A fitted model's guesses for possibly hypothetical materials (not simulated directly):

Pt4Sn4Ga4Mg5Y2 in C2/m / ML-r2SCAN / colour CIELAB (L*) 77.2
Ga3Ba3Si2 in Cmcm / ML-r2SCAN / colour CIELAB (L*) 72.1
Pd2CuV in P4/mmm / ML-r2SCAN / colour CIELAB (L*) 82.6
RhPb4Si in P4/mcc / ML-r2SCAN / colour CIELAB (L*) 83.4
Y3SiC in Cmcm / ML-r2SCAN / colour CIELAB (L*) 71.3
Y12Ti3Te3Pt4Se2 in Cm / ML-r2SCAN+rVV10 / colour CIELAB (L*) 69.7
ScHfP2 in R-3m / ML-r2SCAN / colour CIELAB (L*) 64.5
Zn2VAl3Sc in R-3m / ML-r2SCAN / colour CIELAB (L*) 77.6
Sn2CoLa4 in C2 / ML-r2SCAN / colour CIELAB (L*) 75.5
Sr3CeNd2Mg2Al4 in C2 / ML-r2SCAN / colour CIELAB (L*) 79.0
TiHf3C4 in P2/c / ML-r2SCAN / colour CIELAB (L*) 72.1
FeCu2Ni2Pd9Rh2 in Pm / ML-r2SCAN / colour CIELAB (L*) 85.7
GaMgLaGe2 in P3m1 / ML-r2SCAN / colour CIELAB (L*) 74.6
IrZr2P in P21/m / ML-r2SCAN / colour CIELAB (L*) 73.7
Al6CaY2 in P6/mmm / ML-r2SCAN / colour CIELAB (L*) 77.6
Mg6Ca6Ba in R3m / ML-r2SCAN / colour CIELAB (L*) 87.3
Pt3Y4B5 in C2/m / ML-r2SCAN / colour CIELAB (L*) 72.6
Au3Pd4ZnTi in Cm / ML-r2SCAN / colour CIELAB (L*) 83.4
ZnZrRh2 in P4/mmm / ML-r2SCAN / colour CIELAB (L*) 77.1
Ir3Cu25Al2Mg5 in R3 / ML-r2SCAN / colour CIELAB (L*) 84.7
Zn4ZrSc3 in P4/mmm / ML-r2SCAN / colour CIELAB (L*) 76.5
PdGa4Be in C2/m / ML-r2SCAN / colour CIELAB (L*) 86.9
Re3Ti in P63/mmc / ML-r2SCAN / colour CIELAB (L*) 81.2
Mo7Co12Ta2Sc6Y10 in P21/m / ML-r2SCAN / colour CIELAB (L*) 79.7